Estimates for ideal, clean interfaces

crystal & theory & remark & work of separation W$_{sep}$ [J m-2] \\
\hline
Pm-3m Ba3SnO(110) on R-3m TlBiTe2(10-14) & ML-predicted r2SCAN+rVV10 & this method failed a lab check: work of separation & 1.02 \\
Imma BaAg2(011) on P4/mcc NbTe4(100) & ML-predicted r2SCAN+rVV10 & - & 1.15 \\
P63/mmc Cr2AlC(10-10) on R-3m PtCoO2(01-12) & ML-predicted r2SCAN+rVV10 & - & 2.58 \\
Au(110) on a Li$_2$O(111) substrate & ML-predicted r2SCAN+rVV10 & this method failed a lab check: work of separation & 0.8 \\
ScPt(111) on a ScRh$_3$(100) substrate & ML-predicted r2SCAN+rVV10 & - & 3.81 \\
ZrB$_{12}$(110) on a K(110) substrate & ML-predicted r2SCAN+rVV10 & - & 1.43 \\
Mo(110) bonded to FeB-type ZrSi(210) & ML-predicted r2SCAN+rVV10 & this method has passed no lab check, and failed one on pairs that react & 4.3 \\
Zn(10-10) on a Ni$_2$Si(001) substrate & ML-predicted r2SCAN+rVV10 & - & 3 \\
LaSe(100) on a hexagonal NbN(10-10) substrate & ML-predicted r2SCAN+rVV10 & - & 2.12 \\
Sc$_2$O$_3$(110) on a NdPdBi(110) substrate & ML-predicted r2SCAN+rVV10 & - & 1.36 \\
TaP(001) on an IrF$_3$(10-14) substrate & ML-predicted r2SCAN+rVV10 & this method failed a lab check: work of separation & 4.46 \\
ZrW$_2$(110) on a W$_2$B(001) substrate & ML-predicted r2SCAN+rVV10 & - & 5.81 \\
ScSe(100) on an YCuO$_2$(10-10) substrate & ML-predicted r2SCAN+rVV10 & this method failed a lab check: work of separation & 0.92 \\
Pb(001) bonded to rock salt-type ZrN(110) & ML-predicted r2SCAN+rVV10 & this method has passed no lab check, and failed one on pairs that react & 1.77 \\
MoP(10-10) on a LiTl(100) substrate & ML-predicted r2SCAN+rVV10 & - & 1.97 \\
cubic NbN(100) on a HgCdTe$_2$(001) [zincblende (100)] substrate & ML-predicted r2SCAN+rVV10 & this method failed a lab check: work of separation & 0.84 \\